# Properties predicted by machine learning (not calculations)

- hexagonal magnesium hafnium carbide (MgHf<sub>2</sub>C) (No. 194): ML-r2SCAN meta-GGA (remark: without LO-TO splitting) highest phonon wavenumber at q = 0 (without LO–TO splitting) 571 cm^-1
- monoclinic barium palladium carbide (Ba<sub>6</sub>PdC<sub>2</sub>) (No. 12): ML-r²SCAN+rVV10 free-carrier plasma frequency 1.74 eV
- amorphous Pb<sub>0.78</sub>Si<sub>0.16</sub>Mg<sub>0.06</sub>O<sub>1.16</sub>: ML-r²SCAN+rVV10 (remark: a learned potential made the glass) energy of formation -1.70 eV atom⁻¹
- amorphous Zr<sub>0.59</sub>Ti<sub>0.41</sub>O<sub>2</sub>: ML-r²SCAN+rVV10 (remark: a learned potential made the glass) Young's modulus 134 GPa
- amorphous B42P20Si20Zr18 oxide: ML-r²SCAN with HSE06's shift (remark: a learned potential made the glass; this method failed a lab check) estimated E<sub>Tauc</sub> 5.99 eV
- monolayer WSi2N4 on NbN(100): ML-r²SCAN+rVV10 unrelaxed separation energy per unit area 0.57 J/m2
- Hg0.3125Zn0.6875S/Al0.5625Ga0.4375As on Si0.25Ge0.75(001): ML-HSE06+SOC (remark: this method failed a lab check) hole barrier from Hg<sub>0.3125</sub>Zn<sub>0.6875</sub>S into Al<sub>0.5625</sub>Ga<sub>0.4375</sub>As -0.88 eV
- amorphous Sn<sub>0.03</sub>Ge<sub>0.21</sub>Te<sub>0.76</sub>: ML-r²SCAN+rVV10 (remark: a learned potential made the glass) Young's modulus 20.4 GPa
- rhombohedral magnesium tin selenide (Mg<sub>4</sub>SnSe<sub>5</sub>) (No. 160), (11-20)-oriented surface, from the bulk band edges: ML-r²SCAN+rVV10 E<sub>vac</sub> − E<sub>VBM</sub> 4.73 eV
- NbGa<sub>3</sub>/In<sub>2</sub>AsP(001) interface: ML-r²SCAN with HSE06 band edges (remark: this method failed a lab check) Schottky barrier Φ<sub>n</sub> -0.05 eV
- orthorhombic Ni<sub>13</sub>Zn<sub>3</sub>NbMg<sub>2</sub>Y (No. 65), neutral Y vacancy, Y-rich: ML-r2SCAN meta-GGA energy of formation 4.10 eV
- triclinic C<sub>11</sub>H<sub>20</sub>P<sub>2</sub>O<sub>3</sub> (No. 1): ML-r²SCAN+rVV10 bulk elastic modulus 10.3 GPa